Crystal	Symmetry	Theory	Optical reflectivity R at 633 nm [%]
Zn₃Sb₅	P4/mmm, no. 123	ML-DFT-r2SCAN	79.1
Cr₂YSi₂C	P4/mmm, no. 123	ML-DFT-r2SCAN	49.9
Ir₃Ag₂Y	P6/mmm, no. 191	ML-DFT-r2SCAN	65.7
Ni₄Ba₅	C2/m, no. 12	ML-DFT-r2SCAN	48.7
CoGaPd₅	P4/mmm, no. 123	ML-DFT-r2SCAN	62.8
CuFeY₂	R3m, no. 160	ML-r2SCAN+rVV10	54.2
TaSb	P4/nmm, no. 129	ML-DFT-r2SCAN	53.6
Au₂BiLa₇Ca₄N₂	Amm2, no. 38	ML-DFT-r2SCAN	48.0
Ta₄Sr₃	Immm, no. 71	ML-DFT-r2SCAN	50.0
Sn₁₅Ni₄Cu₆Sr₁₀	Pm3̄m, no. 221	ML-DFT-r2SCAN	54.2
GaMo₄Nb₅	P4/mmm, no. 123	ML-DFT-r2SCAN	61.9
Nb₃Ta₆Sm₃N₈	Cmmm, no. 65	ML-DFT-r2SCAN	51.8
BiZrS	P4/nmm, no. 129	ML-r2SCAN+rVV10	50.4
Nb₁₁Mg	Cmmm, no. 65	ML-DFT-r2SCAN	64.5
Ca3Au7	C2/m	ML-DFT-r2SCAN	61.8
La3Ta8Zn11Fe2Au2	F222	ML-DFT-r2SCAN	57.5